Estimates, from a fitted model

compound | ML-estimated band gap [eV]
Ga1.7Sb0.3Se0.15: 0.72
CsAsS2: 2.63
In0.45Ga0.55As: 0.79
CsAu0.95Al0.05I3: 1.12
Er2Cu3O6: 1.92
Hf0.1Ti0.9Se2: 0.08
Tl4Pd3F10: 2.26
Tb2Ir0.95Ru0.05MgO6: 0.86